Surrogate-model predictions

According to surrogate r2SCAN+rVV10, monoclinic NbSb2(001) on tetragonal Ca4Sb2O(001) (remark: this method failed a lab check: work of separation) has a work of separation W_sep of 1.09 J/m^2.
At the surrogate r2SCAN+rVV10 level, CuZn(110)/HfN(110) (rock salt structure) (remark: this method has passed no lab check, and failed one on pairs that react) shows a work of separation W_sep of 2.76 J/m^2.
According to surrogate r2SCAN+rVV10, P63/mmc Ru(10-11) on P-3m1 SrMg2Sb2(0001) (remark: this method failed a lab check: work of separation) has a work of separation W_sep of 2.11 J/m^2.
According to surrogate r2SCAN+rVV10, tetragonal TiAlN2(110) [rock salt (100)] on TaN(11-20) (P-62m) has a work of separation W_sep of 3.43 J/m^2.
According to surrogate r2SCAN+rVV10, P-3m1 HfS2(0001) on Fm-3m Ar(110) has a work of separation W_sep of 0.13 J/m^2.
According to surrogate r2SCAN+rVV10, P4/nmm ZrSiS(001) on Fm-3m NbN(100) has a work of separation W_sep of 1.2 J/m^2.
At the surrogate r2SCAN+rVV10 level, Ruddlesden-Popper Ba2ZrS4(001) on orthorhombic Sr3GeO(010) shows a work of separation W_sep of 0.98 J/m^2.
At the surrogate r2SCAN+rVV10 level, Pm-3m MgPd(111) on P6/mmm TiB2(10-11) shows a work of separation W_sep of 2.77 J/m^2.